# Approximate values from a learned model for known or invented materials (not calculations)

[ML-r2SCAN] NiIn5Ge (space group P4/mmm): permittivity at 633 nm (ε1) = -22.1
[ML-r2SCAN] InPd2Si (space group P21/m): hydrostatic bulk modulus = 120 GPa